| Compound | Space group | System | Theory | Remark | Result |
|---|---|---|---|---|---|
| PdGa on GaSb(001) | - | - | ML-r2SCAN with HSE06 band edges | this method failed a lab check | Schottky barrier Φ_n 0.40 eV |
| Sc-Ho compound ScHo | Cmcm, no. 63 | (130) slab | ML-r2SCAN+rVV10 | - | vacuum work function 3.28 eV |
| Y-Bi compound Y2Bi | P4/nmm, no. 129 | - | ML-r2SCAN, quasi-harmonic to first order | - | r²SCAN orientation-averaged coefficient of linear thermal expansion at 300 K 12.1 ×10⁻⁶ K⁻¹ |
| GeSe2O6 | P21/c, no. 14 | N_O | ML-r2SCAN with HSE06 band edges | further charges may be stable | (0/-) CTL above the VBM 2.56 eV |